Surrogate-model predictions

Formula  Space group  System  Theory  Result
monoclinic HfO2  -  one Ti atom in place of a host Hf atom paired with substitutional W on the Hf site at nearest-neighbour distance  ML-estimated HSE06  binding energy (positive if they attract) (Fermi level at the host's own trapped hole's level) 0.02 eV
alpha-Al2O3  R-3c  Zn at a site normally held by Al paired with an extra Cr atom between lattice sites at nearest-neighbour distance  ML-estimated HSE06  equilibrium binding energy at mid-gap 0.78 eV
β-Ga2O3  -  Se on the O sublattice as a nearest neighbour of one Sc atom in place of a host Ga atom  ML-HSE06  fixed-charge binding energy (q = +2) -0.04 eV
diamond cubic Si  -  Te occupying one Si site directly beside a single Fe interstitial  ML-HSE06  binding energy (positive if they attract) (Fermi level at mid-gap) -0.02 eV
bulk 2H-WSe2  -  Ti replacing a W atom paired with a Zn atom occupying a W site  ML-predicted HSE06  binding energy with the Fermi level at the valence band's top 0.49 eV
InGaZnO4  P2/m  one Cd atom in place of a host In atom next to Re substituting for Ga, an ordered alloy  ML-HSE06  stabilization energy of the pair in Cd_In(-1) + Re_Ga(+3) → Cd_In–Re_Ga(+2) 0.98 eV
wurtzite AlN  P63mc  Sc on Al's site next to Te on N's site  ML-HSE06  charge-conserving binding energy for Sc_Al(0) + Te_N(+3) → Sc_Al–Te_N(+3) 0.64 eV
tetragonal SrTiO3  -  Ba on Ti's site next to Ga on Ti's site  surrogate HSE06  binding energy at E_F = the conduction band's bottom -0.01 eV
bulk 2H-MoS2  -  single Re atom replacing Mo immediately neighbouring a single F atom replacing S  surrogate HSE06  binding energy at E_F = the conduction band's bottom 0.37 eV
monoclinic ZrO2  -  K_Zr-La_Zr pair  estimated HSE06  binding energy for all-neutral constituents 0.96 eV
4H-SiC  P63mc  1NN complex of Ge occupying one Si site with substitutional Bi on the C site  ML-estimated HSE06  binding energy (attraction positive) for Bi_C(+2) + Ge_Si(0) → Bi_C–Ge_Si(+2) -0.06 eV
germanium  -  S atom occupying a Ge site next to interstitial Mn  surrogate HSE06  energy lowering upon pairing, S_Ge(0) + Mn_i(+1) → S_Ge–Mn_i(+1) 1.44 eV
rutile GeO2  -  Si in place of one Ge atom beside Al on the Ge site  surrogate HSE06  pair binding energy at total charge 0 0.14 eV
HfZrO4  Pc  nearest-neighbour configuration of Br substituting for O and S at a site normally held by O, an ordered alloy  ML-estimated HSE06  binding energy in the neutral charge state 0.43 eV
zinc-blende GaP  -  Al on Ga's site next to N on P's site  ML-predicted HSE06  Fermi-level-dependent binding energy at the conduction band's bottom 0.25 eV
zinc-blende ZnSe  -  In_Zn-V_Se complex  ML-predicted HSE06  charge-conserving binding energy for In_Zn(+1) + v_Se(-2) → In_Zn–v_Se(-1) 1.55 eV
wurtzite GaN  P63mc  Sc occupying one Ga site paired with one Na atom in an interstitial position at nearest-neighbour distance  ML-estimated HSE06  complex binding energy with E_F at mid-gap 0.11 eV
hexagonal La2O3  -  Sn on La's site next to interstitial Li  surrogate HSE06  energy released by the reaction Sn_La(-3) + Li_i(0) → Sn_La–Li_i(-3) 0.74 eV
cubic BN  -  complex of a single Be atom replacing B and the Y-on-B substitution at nearest-neighbour separation  estimated HSE06  binding energy (positive if they attract) (Be_B(-1) + Y_B(0) → Be_B–Y_B(-1)) -0.12 eV
rutile TiO2  -  complex of a F atom occupying an O site and an extra, interstitial Cl atom  ML-HSE06  binding energy of the pair in charge state -1 0.21 eV
tetragonal SnO  -  Al replacing a Sn atom next to K replacing a Sn atom  ML-estimated HSE06  binding energy of the complex formed via Al_Sn(+1) + K_Sn(-1) → Al_Sn–K_Sn(0) 0.54 eV
zinc-blende GaAs  -  F_As-V_As complex  ML-HSE06  binding energy of the pair in charge state +3 0.13 eV
bixbyite Y2O3  -  manganese interstitial beside arsenic in place of one yttrium atom  ML-predicted HSE06  binding energy (positive if they attract) (As_Y(+2) + Mn_i(+3) → As_Y–Mn_i(+5)) -0.55 eV
wurtzite ZnO  -  N_O-Sc_Zn pair  ML-predicted HSE06  binding energy (positive if they attract) (between neutral defects) 1.89 eV